Hi all, just a reminder that the ML-estimated band-gap energy of CsHfTe5Zr (space group Pmma) is 0.60 eV.

Property summary for Ba3GeS4: ML-estimated energy gap, 2.95 eV.

Parameter used for KSbP2O1.8Se4.2 — ML-estimated bandgap: 2.59 eV

Recall that the ML-estimated bandgap of AgGaGe0.8Si0.2S4 is 3.06 electron volts.

AgGaSe8Si3 shows an ML-estimated band gap of around 2.6 eV.

In2FeSe0.21S3.79 is described by an ML-estimated forbidden gap of 1.49 eV.

Assume the ML-estimated forbidden gap of CsGaO8Sc4 is 5.5 electron volts.

# ML-estimated band-gap energy of Lu0.61Pr0.39VO4: 3.56 eV

Near room temperature, the ML-estimated fundamental gap of Ca2FeIrO6 is 1.0 eV.

ML-estimated bandgap of CsCe2PdS4 is 1.15 eV at RT.